P4/nmm SrTiN₂(001) with a P6₃/mmc Er(0001) overlayer | ML-r2SCAN+rVV10 with HSE06 band edges (remark: this method failed a lab check; 4f levels left out) | Schottky barrier Φn: -0.03 eV